{"formula": "orthorhombic Pt31MoS32", "sg": "Imm2", "xc": "ML-r2SCAN+rVV10", "κ_L (avg., isotopically pure, 300 K, r2SCAN-BTE) [W/mK]": 26.9}
{"formula": "orthorhombic Ag2CdGeSe4", "xc": "ML-r2SCAN+rVV10", "κ_L (avg., isotopically pure, 300 K, r2SCAN-BTE) [W/mK]": 0.49}
{"formula": "tetragonal CaSiSb2", "sg": "I-42d", "case": "temperature: 300", "xc": "ML-r2SCAN", "κ_L (avg., isotopically pure, 300 K, r2SCAN-BTE) [W/mK]": 0.67}
{"formula": "orthorhombic MgZnF4", "sg": "Cmmm", "case": "temperature: 300", "xc": "ML-r2SCAN", "κ_L (avg., isotopically pure, 300 K, r2SCAN-BTE) [W/mK]": 11.8}
{"formula": "tetragonal CoBi4SbW2O16", "sg": "I41md", "case": "at 300 K", "xc": "ML-r2SCAN", "phonon thermal conductivity of the isotopically pure crystal [W/mK]": 1.88}
{"formula": "triclinic Ti17GaSn7O34", "sg": "P1", "case": "at 300 K", "xc": "ML-r2SCAN+U", "phonon thermal conductivity of the isotopically pure crystal [W/mK]": 4.0}
{"formula": "BaZnSc2F10", "sg": "P-1", "case": "at 300 K", "xc": "ML-r2SCAN", "phonon thermal conductivity of the isotopically pure crystal [W/mK]": 1.73}
{"formula": "orthorhombic GaSi8As", "sg": "Imm2", "case": "temperature: 300", "xc": "ML-r2SCAN", "κ_L (avg., isotopically pure, 300 K, r2SCAN-BTE) [W/mK]": 53}
{"formula": "monoclinic Sr4Zr3O10", "sg": "P2", "xc": "ML-r2SCAN", "κ_L (avg., isotopically pure, 300 K, r2SCAN-BTE) [W/mK]": 1.97}
{"formula": "triclinic YScAg2SeS3", "sg": "P-1", "case": "at 300 K", "xc": "ML-r2SCAN+rVV10", "phonon thermal conductivity of the isotopically pure crystal [W/mK]": 0.90}
{"formula": "trigonal KBa3Li2LaAs14P2", "sg": "P-3m1", "case": "at 300 K", "xc": "ML-r2SCAN", "phonon thermal conductivity of the isotopically pure crystal [W/mK]": 0.93}
{"formula": "triclinic Sr6Nb3V2Ga7O29", "sg": "P-1", "case": "at 300 K", "xc": "ML-r2SCAN", "phonon thermal conductivity of the isotopically pure crystal [W/mK]": 1.61}
{"formula": "TaTeO5", "sg": "P1", "case": "at 300 K", "xc": "ML-r2SCAN", "phonon thermal conductivity of the isotopically pure crystal [W/mK]": 4.8}
{"formula": "rhombohedral MgB2O4", "sg": "R-3", "case": "temperature: 300", "xc": "ML-r2SCAN", "κ_L (avg., isotopically pure, 300 K, r2SCAN-BTE) [W/mK]": 22.0}
{"formula": "tetragonal AgMn2InS4", "sg": "I-42m", "case": "at 300 K", "xc": "ML-r2SCAN", "phonon thermal conductivity of the isotopically pure crystal [W/mK]": 2.46}
{"formula": "orthorhombic BaSrMg3O5", "sg": "Pmmn", "case": "at 300 K", "xc": "ML-r2SCAN+U", "phonon thermal conductivity of the isotopically pure crystal [W/mK]": 5.8}
{"formula": "triclinic Fe9O10", "sg": "P-1", "case": "at 300 K", "xc": "ML-r2SCAN+U", "phonon thermal conductivity of the isotopically pure crystal [W/mK]": 5.6}
{"formula": "AlGaSbP", "sg": "P63mc", "case": "temperature: 300", "xc": "ML-r2SCAN+rVV10", "κ_L (avg., isotopically pure, 300 K, r2SCAN-BTE) [W/mK]": 34}
{"formula": "monoclinic AgCrO2", "sg": "C2/m", "case": "at 300 K", "xc": "ML-r2SCAN+U", "phonon thermal conductivity of the isotopically pure crystal [W/mK]": 47}
{"formula": "Ba2SiS4", "sg": "Pnma", "xc": "ML-r2SCAN", "κ_L (avg., isotopically pure, 300 K, r2SCAN-BTE) [W/mK]": 0.52}
{"formula": "HfTiSi3C3O16", "sg": "Pm", "xc": "ML-r2SCAN", "κ_L (avg., isotopically pure, 300 K, r2SCAN-BTE) [W/mK]": 1.78}
{"formula": "Tl3Co3Si2PO12", "sg": "P-1", "case": "at 300 K", "xc": "ML-r2SCAN", "phonon thermal conductivity of the isotopically pure crystal [W/mK]": 0.74}
{"formula": "triclinic Al2Ge4O11", "sg": "P-1", "case": "at 300 K", "xc": "ML-r2SCAN", "phonon thermal conductivity of the isotopically pure crystal [W/mK]": 6.4}
{"formula": "hexagonal Mn2Be2WO7", "sg": "P63mc", "case": "temperature: 300", "xc": "ML-r2SCAN", "κ_L (avg., isotopically pure, 300 K, r2SCAN-BTE) [W/mK]": 7.3}
{"formula": "monoclinic GdScBr3", "sg": "C2/m", "xc": "ML-r2SCAN+rVV10", "κ_L (avg., isotopically pure, 300 K, r2SCAN-BTE) [W/mK]": 2.68}
{"formula": "triclinic Mg4Fe3CoTe8O32", "sg": "P1", "case": "at 300 K", "xc": "ML-r2SCAN+U", "phonon thermal conductivity of the isotopically pure crystal [W/mK]": 6.8}
{"formula": "rhombohedral Ba4SrS5", "sg": "R-3m", "case": "at 300 K", "xc": "ML-r2SCAN+rVV10", "phonon thermal conductivity of the isotopically pure crystal [W/mK]": 4.7}
{"formula": "monoclinic Ca2LaY3Se2S6", "sg": "P21/m", "xc": "ML-r2SCAN+rVV10", "κ_L (avg., isotopically pure, 300 K, r2SCAN-BTE) [W/mK]": 3.03}
{"formula": "orthorhombic Fr2KSb", "sg": "Pmn21", "case": "at 300 K", "xc": "ML-r2SCAN+rVV10", "phonon thermal conductivity of the isotopically pure crystal [W/mK]": 0.37}
{"formula": "tetragonal B5As4P", "sg": "I-4m2", "case": "temperature: 300", "xc": "ML-r2SCAN", "κ_L (avg., isotopically pure, 300 K, r2SCAN-BTE) [W/mK]": 315}
{"formula": "Nd3InSe6", "sg": "P21212", "case": "at 300 K", "xc": "ML-r2SCAN", "phonon thermal conductivity of the isotopically pure crystal [W/mK]": 1.29}
{"formula": "tetragonal Ba4CdO5", "sg": "I4/m", "xc": "ML-r2SCAN", "κ_L (avg., isotopically pure, 300 K, r2SCAN-BTE) [W/mK]": 1.50}